Task: estimate the ML-r2SCAN result for orthorhombic AgZn$_2$GaS$_4$ in Pmn2$_1$, No. 31.
Answer: mean electron mass 0.204 m_e

Q: What does ML-r2SCAN give for orthorhombic Ti$_2$RhPd$_2$ in Cmcm, No. 63?
A: The shear modulus is 52 GPa.

Task: estimate the ML-r2SCAN result for trigonal In$_3$AsSSe$_2$ in P3m1, No. 156.
Answer: electronic permittivity by r2SCAN 7.57

Task: estimate the ML-r²SCAN+rVV10 result for glassy Ti-Al-O-N (cation ratio Ti:Al = 65:35, N/(N+O) = 0.2) (remark: a learned potential made the glass).
Answer: density 3.80 g/cm³